According to ML-r2SCAN meta-GGA, Cr4CuS8 (No. 216) has a magnetisation of 0.435 T.

At the ML-r2SCAN meta-GGA level, TiSn (Pnma) shows a states at Fermi level with spin-orbit coupling of 0.294 per eV per atom.